Estimates, from a fitted model

For each compound: ML-estimated work function [eV]; ML-estimated Debye temperature θ_D [K]; ML-estimated Young's modulus [GPa]; ML-estimated volume per atom V₀ [Å³]
rhenium phosphide Re3P7, 5.00 557 344 14.6
Ca2O, 2.89 337 42.1 25
copper cobalt platinum oxide Cu0.1Co0.9PtO2, 5.13 423 257 10.5
N3.7Ge0.3, 5.63 213 13.6 17.1
intermetallic SnPt2 (I4/mmm, tetragonal), 4.84 224 136 18.3
Au0.7Sn0.3, 4.67 149 61 19.0
Lu0.4Sm0.6, 2.89 165 54 32
Ba4H3HgI2O2, 3.90 166 39.5 25
SnTe0.8Cl0.2, 4.73 181 48.1 31